Estimates, from a fitted model

For each compound: ML-estimated modulus of compression [GPa]; ML-estimated formation enthalpy [eV/atom]; ML-estimated mean atomic volume [Å³]
Ti3Si0.3Ge0.7C2, 180 -0.90 12.2
CrSb3Y, 79 -0.56 24
NiZr2Rb2O6 [Fdd2], 90 -2.76 15.5
Ni4FeSr2Sb5, 73 -0.49 21
Fe13Si2, 150 -0.13 11.6
Er0.7La0.3Zn5, 80 -0.34 17.4
Pr2Ge2O7, 130 -2.89 13.5
Ni0.06Al2.94Co, 130 -0.41 14.2